Estimates, from a fitted model

For each compound: ML-estimated transverse sound velocity [m/s]; ML-estimated hardness [GPa]; ML-estimated melting temperature [K]
Ga5P3Te2S, 2623, 4.73, 1325
Hf3Ni3As4, 2654, 7.7, 1845
Yb0.6Eu0.4, 1187, 0.254, 1057
Li2Al2P2O7, 3615, 6.1, 1299
Ti2AlC0.55N0.45, 5438, 4.77, 2342
monoclinic K2Ag2Sb2Se6 (C2/m), 1470, 0.83, 778
Cmc21 BaCaCdN2, 2696, 4.39, 1340
CrCu5As, 2442, 4.37, 1187
Ti2BSe, 4115, 9.7, 2109
KSnTe3, 1312, 0.86, 787
Gd2AlN, 2748, 5.3, 1876
AlAgSi2O6, 3819, 11.5, 1429
Rb3P, 1368, 0.62, 873
Ca3TiAlFeO2, 3694, 5.5, 1546
Ag2S0.7Se0.3, 1308, 0.414, 1105
AlSe4As, 1630, 1.58, 874
HfCoIn, 2326, 7.0, 1575